Calculated results with some random noise added

compound & space group & case & theory & remark & result \\
\hline
β-Ga2O3 & - & one Al atom in place of a host Ga atom adjacent to Mg occupying one Ga site & approximate HSE06 & - & +1/0 level, VBM-referenced 0.07 eV \\
monoclinic HfO2 & P21/c & complex of calcium replacing a hafnium atom and lutetium in place of one hafnium atom & approximate HSE06 & the host may rearrange around Ca_Hf–Lu_Hf(+2); the host may rearrange around Ca_Hf–Lu_Hf(+1) & +2/+1 charge-state transition energy above the VBM -0.06 eV \\
wurtzite AlN & - & O replacing a N atom paired with the N vacancy & approximate HSE06 & - & binding energy of the pair in charge state 0 1.27 eV \\
alpha-Al2O3 & R-3c & Ge at a site normally held by Al and substitutional Ti on the Al site side by side & approximate HSE06 & - & energy lowering upon pairing, Ge_Al(-1) + Ti_Al(-1) → Ge_Al–Ti_Al(-2) -0.73 eV \\
wurtzite ZnO & P63mc & complex of a missing Zn atom and a H interstitial & approximate HSE06 & - & +1/0 ionization level above the VBM -0.49 eV \\
diamond cubic Si & Fd-3m & S occupying one Si site and substitutional Sb on the Si site on neighbouring sites & approximate HSE06 & - & charge-neutral pair binding energy 0.95 eV \\
wurtzite GaN & - & Mn_Ga substitutional defect next to C occupying one N site & approximate HSE06 & - & ε(0/-1) − E_V 1.68 eV \\
monoclinic ZrO2 & - & hydrogen interstitial beside magnesium substituting for zirconium & approximate HSE06 & - & binding energy (positive if they attract) (between neutral defects) 3.82 eV \\
hafnon, HfSiO4 & - & N-on-O substitution paired with Ti occupying one Hf site at nearest-neighbour distance & approximate HSE06 & - & stabilization energy of the pair in N_O(+1) + Ti_Hf(0) → N_O–Ti_Hf(+1) 1.37 eV \\
crystalline InGaZnO4, with Ga and Zn ordered in rows & - & Si on Ga's site next to interstitial H & approximate HSE06 & - & E_B (neutral) 0.34 eV \\
MgO & Fm-3m & Ga on the Mg site next to a Mg vacancy & approximate HSE06 & - & stabilization energy of the pair in Ga_Mg(+1) + v_Mg(-2) → Ga_Mg–v_Mg(-1) 0.7 eV \\
Si2N2O & Cmc21 & nearest-neighbor pair of substitutional P on the Si sublattice and C at a N site & approximate HSE06 & - & E(0/-2) − E_VBM 5.76 eV \\